Surrogate-model predictions

## Pm-3n Mo3Ge(100) on I4/mmm Sr3Ti2O7(001)
estimated r2SCAN+rVV10 results
remark: this method failed a lab check: work of separation
work per unit area to separate the interface into two free surfaces: 1.5 J/m^2